A fitted model's guesses for real and hypothetical materials (not simulated directly).

compound, theory, remark, n(633 nm)
"amorphous In–Sn–Ga–O (28.5 at.% In, 7.3 at.% Sn, 2.7 at.% Ga and 61.5 at.% O)", ML-r2SCAN with HSE06's shift, a learned potential made the glass; this method failed a lab check, 2.12
amorphous Si63H37 at 2.630 g/cm³, ML-r2SCAN with HSE06's shift, a learned potential made the glass; this method failed a lab check, 3.7
amorphous Zr oxynitride with 25% N, ML-r2SCAN with HSE06's shift, a learned potential made the glass; this method failed a lab check, 2.42
"amorphous Sn–Zn–Si–O (23.9 at.% Sn, 8.7 at.% Zn, 3.6 at.% Si and 63.8 at.% O)", ML-r2SCAN with HSE06's shift, a learned potential made the glass; this method failed a lab check, 2.01
"amorphous Si:H (45 at.% Si and 55 at.% H, density 1.882 g/cm³)", ML-r2SCAN with HSE06's shift, a learned potential made the glass; this method failed a lab check, 2.8
amorphous Sn76In19W5 oxide, ML-r2SCAN with HSE06's shift, a learned potential made the glass; this method failed a lab check, 2.09
amorphous Si91Cu9 oxynitride with 80% N, ML-r2SCAN with HSE06's shift, a learned potential made the glass; this method failed a lab check, 1.97
amorphous In61W25Al14 oxide, ML-r2SCAN with HSE06's shift, a learned potential made the glass; this method failed a lab check, 2.02
"amorphous In–Zn–Ga–O (22.5 at.% In, 20.3 at.% Zn, 1.3 at.% Ga and 55.9 at.% O)", ML-r2SCAN with HSE06's shift, a learned potential made the glass; this method failed a lab check, 2.15
"amorphous Hf–In–Sn–O (27.8 at.% Hf, 3.4 at.% In, 2.7 at.% Sn and 66.1 at.% O)", ML-r2SCAN with HSE06's shift, a learned potential made the glass; this method failed a lab check, 2.08
"amorphous Al–Mg–O–N (31.6 at.% Al, 14.8 at.% Mg, 36.4 at.% O and 17.2 at.% N)", ML-r2SCAN with HSE06's shift, a learned potential made the glass; this method failed a lab check, 1.81
"amorphous Si–Sr–Y–O–N (26.8 at.% Si, 12.2 at.% Sr, 1.6 at.% Y, 41.6 at.% O and 17.8 at.% N)", ML-r2SCAN with HSE06's shift, a learned potential made the glass; this method failed a lab check, 1.74
amorphous Si72B21Al7 oxynitride with 18% N, ML-r2SCAN with HSE06's shift, a learned potential made the glass; this method failed a lab check, 1.56
"amorphous Si–Mg–La–O–N (19.8 at.% Si, 12.8 at.% Mg, 11.4 at.% La, 29.1 at.% O and 26.9 at.% N)", ML-r2SCAN with HSE06's shift, a learned potential made the glass; this method failed a lab check, 1.99
"amorphous Zr–O–N (35.2 at.% Zr, 53.8 at.% O and 11 at.% N)", ML-r2SCAN with HSE06's shift, a learned potential made the glass; this method failed a lab check, 2.35
amorphous Te47Bi43Ti10 oxide, ML-r2SCAN with HSE06's shift, a learned potential made the glass; this method failed a lab check, 2.28
amorphous Ga43In24Sn19Zn14 oxide, ML-r2SCAN with HSE06's shift, a learned potential made the glass; this method failed a lab check, 2.01
amorphous La78Cu22 oxide, ML-r2SCAN with HSE06's shift, a learned potential made the glass; this method failed a lab check, 2.10
"amorphous Nb–W–O (26 at.% Nb, 2.3 at.% W and 71.8 at.% O)", ML-r2SCAN with HSE06's shift, a learned potential made the glass; this method failed a lab check, 2.10
amorphous Ta77Zn14Al9 oxide, ML-r2SCAN with HSE06's shift, a learned potential made the glass; this method failed a lab check, 2.06
"amorphous Hf–Nb–O–N (29.3 at.% Hf, 6 at.% Nb, 47.3 at.% O and 17.5 at.% N)", ML-r2SCAN with HSE06's shift, a learned potential made the glass; this method failed a lab check, 2.36
amorphous Si69Ge31 oxynitride with 14% N, ML-r2SCAN with HSE06's shift, a learned potential made the glass; this method failed a lab check, 1.60
"amorphous Zr–Ta–Ti–O (25 at.% Zr, 4.9 at.% Ta, 2.6 at.% Ti and 67.5 at.% O)", ML-r2SCAN with HSE06's shift, a learned potential made the glass; this method failed a lab check, 2.21
"amorphous Si–Ge–Ba–O (28.9 at.% Si, 3.1 at.% Ge, 2 at.% Ba and 66 at.% O)", ML-r2SCAN with HSE06's shift, a learned potential made the glass; this method failed a lab check, 1.50